Estimated by a model fitted to DFT

Formula	Functional	Remark	Interface separation energy [J/m^2]
cubic HfN(100)/cubic SrTl(110) interface	ML-estimated r2SCAN+rVV10	-	1.26
cubic TiW(110) [bcc (110)]/orthorhombic perovskite YScO$_3$(100) interface	ML-estimated r2SCAN+rVV10	this method failed a lab check: work of separation	2.18